Formula & Symmetry & Method & Electron effective mass [m₀] \\
\hline
monoclinic ScTl$_2$F$_5$ & C2/c, monoclinic & ML-r2SCAN+U & 0.75 \\
trigonal AgBaKH$_4$ & P3m1, trigonal & ML-r2SCAN meta-GGA & 0.77 \\
orthorhombic EuKI$_3$ & Cmcm, orthorhombic & ML-r2SCAN+rVV10 & 0.62 \\
monoclinic KSbS$_2$O$_8$ & P2$_1$/c, monoclinic & ML-r2SCAN meta-GGA & 4.1 \\
monoclinic In$_2$(B$_2$Se$_4$)$_3$·6H$_2$O & P2$_1$/c, monoclinic & ML-r2SCAN+rVV10 & 0.70 \\
monoclinic Ta$_2$MnSr$_2$O$_8$ & C2/c, monoclinic & ML-r2SCAN+U & 5.5 \\
monoclinic TiLi$_3$P$_2$ & C2/m, monoclinic & ML-r2SCAN meta-GGA & 1.06 \\
orthorhombic AgBe3F7 & Cmcm, orthorhombic & ML-r2SCAN meta-GGA & 0.73 \\
trigonal ZnCaSeS & P3m1, trigonal & ML-HSE06 with spin-orbit coupling where it matters & 0.240 \\
Na3GaF6 & P21/c & ML-r2SCAN meta-GGA & 0.58 \\
K2Ti(IO3)6 & R-3 & ML-r2SCAN meta-GGA & 4.6 \\
trigonal Tl$_2$SnZr$_2$O$_8$ & P$\bar{3}$, trigonal & ML-r2SCAN meta-GGA & 0.90 \\